Machine-learning estimates, not calculations

At the ML-estimated r2SCAN+rVV10 level, a cubic NiAl(111)/pyrochlore Bi₂Ru₂O₇(111) stack shows a work of separation of 3.09 J/m². At the ML-estimated r2SCAN+rVV10 level, a tetragonal TaO₂(110)/orthorhombic V₃B₄(112) stack shows a work of separation of 2.13 J/m². At the ML-estimated r2SCAN+rVV10 level, a cubic TlBr(110)/rock-salt LuN(100) stack shows a work of separation of 0.65 J/m². According to ML-estimated r2SCAN+rVV10, P63/mmc MnSb(10-10) on P-4m2 AlInAs2(001) [zincblende (100)] (remark: this method failed a lab check: work of separation) has a work of separation of 0.89 J/m². At the ML-estimated r2SCAN+rVV10 level, Pm-3m NbIr3(110) on C2/c Pd5B2(100) shows a work of separation of 4.52 J/m². At the ML-estimated r2SCAN+rVV10 level, a fcc Au(110)/cubic MgTe₂(100) stack (remark: this method failed a lab check: work of separation) shows a work of separation of 1.04 J/m². At the ML-estimated r2SCAN+rVV10 level, Ir(001) on a RuO₂(101) substrate (remark: this method has passed no lab check, and failed one on pairs that react) shows a work of separation of 3.1 J/m². At the ML-estimated r2SCAN+rVV10 level, Pnnm Zr2Se(100) on P6/mmm NbAu2(10-10) shows a work of separation of 3.05 J/m². According to ML-estimated r2SCAN+rVV10, a cubic Rb₂PbCl₆(111)/cubic GeTe(111) stack has a work of separation of 0.92 J/m². At the ML-estimated r2SCAN+rVV10 level, P42/mnm IrO2(100) on Fd-3m LaRu2(100) shows a work of separation of 4.42 J/m². According to ML-estimated r2SCAN+rVV10, a cubic FeNi₃(100)/tetragonal Ba₃SiO₅(001) stack (remark: this method failed a lab check: work of separation) has a work of separation of 1.17 J/m². At the ML-estimated r2SCAN+rVV10 level, a trigonal CaMg₂Bi₂(0001)/hexagonal MoTe₂(0001) stack shows a work of separation of 0.38 J/m². At the ML-estimated r2SCAN+rVV10 level, an orthorhombic V₂B₃(010)/rhombohedral InF₃(0001) stack (remark: this method failed a lab check: work of separation) shows a work of separation of 2.27 J/m². According to ML-estimated r2SCAN+rVV10, a trigonal Ho₂O₂Se(011̄1)/trigonal Tm₂O₂S(011̄1) stack has a work of separation of 1.57 J/m². At the ML-estimated r2SCAN+rVV10 level, Al3Sc(111) on CeO2(110) (fluorite structure) (remark: this method failed a lab check: a work of adhesion's change between two substrates) shows a work of separation of 2.12 J/m². At the ML-estimated r2SCAN+rVV10 level, a rhombohedral AlF₃(011̄2)/monoclinic MgV₂O₆(001) stack shows a work of separation of 0.62 J/m². According to ML-estimated r2SCAN+rVV10, a fcc Au(111)/rhombohedral Th₃N₄(0001) stack (remark: this method failed a lab check: work of separation) has a work of separation of 1.38 J/m². According to ML-estimated r2SCAN+rVV10, a half-Heusler ThNiSn(110)/tetragonal Cu₂HgGeS₄(110) stack has a work of separation of 2.13 J/m². At the ML-estimated r2SCAN+rVV10 level, I4/mmm HfH2(101) on I4/mmm SnF4(001) (remark: this method failed a lab check: work of separation) shows a work of separation of 2.15 J/m². According to ML-estimated r2SCAN+rVV10, Ibam SiS2(010) on Pm-3m PbTiO3(100) has a work of separation of 0.51 J/m². According to ML-estimated r2SCAN+rVV10, a fcc Au(111)/hexagonal Hf₅Ge₃(0001) stack has a work of separation of 3.71 J/m². At the ML-estimated r2SCAN+rVV10 level, R-3m RbErS2(0001) on P-3m1 CaI2(0001) shows a work of separation of 0.16 J/m². According to ML-estimated r2SCAN+rVV10, a kesterite Cu₂ZnGeTe₄(100)/cubic CaS(100) stack has a work of separation of 0.22 J/m². At the ML-estimated r2SCAN+rVV10 level, a monoclinic Ni₃Sn₄(001)/cubic PbTe(100) stack (remark: this method failed a lab check: work of separation) shows a work of separation of 0.87 J/m².